ML estimates for materials that may not exist (not first-principles results):

compound & functional & remark & low-frequency dielectric constant \\
\hline
amorphous Al$_{0.72}$Nb$_{0.17}$La$_{0.11}$O$_{1.67}$ & ML-DFT (r2SCAN) & a learned potential made the glass & 13 \\
amorphous Sn$_{0.85}$Zn$_{0.09}$Si$_{0.06}$O$_{1.91}$ & ML-DFT (r2SCAN) & a learned potential made the glass & 14 \\
amorphous As$_{0.66}$Se$_{0.18}$Sb$_{0.16}$ & ML-DFT (r2SCAN) & a learned potential made the glass & 21 \\
amorphous silicon aluminum lanthanum boron oxynitride (Al/(Si+Al+La+B) = 0.27, La/(Si+Al+La+B) = 0.12, B/(Si+Al+La+B) = 0.06, N/(N+O) = 0.41) & ML-DFT (r2SCAN) & a learned potential made the glass & 10 \\
amorphous Ge39La27Ba26Al8 oxide & ML-DFT (r2SCAN) & a learned potential made the glass & 14 \\
amorphous Si47Y42Co11 oxide & ML-DFT (r2SCAN) & a learned potential made the glass & 11 \\
amorphous lanthanum magnesium oxynitride (Mg/(La+Mg) = 0.33, N/(N+O) = 0.27) & ML-DFT (r2SCAN) & a learned potential made the glass & 25 \\
amorphous P$_{0.41}$Al$_{0.32}$La$_{0.18}$Si$_{0.09}$O$_{1.95}$ & ML-DFT (r2SCAN) & a learned potential made the glass & 8 \\
amorphous Se$_{0.54}$Ge$_{0.35}$In$_{0.11}$ & ML-DFT (r2SCAN) & a learned potential made the glass & 20 \\
amorphous silicon scandium oxynitride (Sc/(Si+Sc) = 0.25, N/(N+O) = 0.25) & ML-DFT (r2SCAN) & a learned potential made the glass & 8 \\
amorphous Si$_{0.7}$La$_{0.2}$Al$_{0.1}$O$_{1.85}$ & ML-DFT (r2SCAN) & a learned potential made the glass & 8 \\
amorphous Sn$_{0.45}$Ga$_{0.28}$Zn$_{0.21}$In$_{0.06}$O$_{1.62}$ & ML-DFT (r2SCAN) & a learned potential made the glass & 14 \\
amorphous Hf89Si7La4 oxide & ML-DFT (r2SCAN) & a learned potential made the glass & 18 \\
amorphous Si71La13B9Fe7 oxide & ML-DFT (r2SCAN) & a learned potential made the glass & 6.2 \\
amorphous P41N37H17Si5 at 1.802 g/cm³ & ML-DFT (r2SCAN) & a learned potential made the glass & 6.1 \\
amorphous silicon aluminum oxynitride (Al/(Si+Al) = 0.17, N/(N+O) = 0.61) & ML-DFT (r2SCAN) & a learned potential made the glass & 7.4 \\